| formula | symmetry | system | method | remark | transition level above valence band (0/-1) [eV] |
|---|---|---|---|---|---|
| Fr₃CsCd₂Te₄ | P1, #1 | As at the Te position | ML-r2SCAN with HSE06 band edges | further charges may be stable | 1.0 |